Machine-learning estimates, not calculations

formula; method; remark; result
SiC2N4(111) (Pn-3m)/BeO(0001)A (P6_3mc) junction; surrogate r2SCAN+rVV10; -; interface separation energy 1.2 J m⁻²
F-43m AgI(100) on I4/mmm Ca4As2O(001); surrogate r2SCAN+rVV10; -; interface separation energy 0.8 J m⁻²
Pm-3m LuPd(100) on I4/mmm TiGa3(001); surrogate r2SCAN+rVV10; -; interface separation energy 2.9 J m⁻²
MoO2(10-1) (P2_1/c)/CoSn2(100) (I4/mcm) junction; surrogate r2SCAN+rVV10; -; interface separation energy 0.8 J m⁻²
Fe(110) on a LaGaO3(100) (orthorhombic perovskite structure) substrate; surrogate r2SCAN+rVV10; this method failed a lab check: a work of adhesion's change between two substrates; work of interfacial separation per unit area 1.8 J m⁻²
CaAl4O7(100) (C2/c)/LaAlO3(0001) (R-3c) junction; surrogate r2SCAN+rVV10; -; interface separation energy 2 J m⁻²
Tm(10-10) (P6_3/mmc)/CaCl2(100) (Pnnm) junction; surrogate r2SCAN+rVV10; this method failed a lab check: work of separation; interface separation energy 0.7 J m⁻²
BaO(100) (Fm-3m)/PdS2(001) (Pbca) junction; surrogate r2SCAN+rVV10; -; interface separation energy 0.5 J m⁻²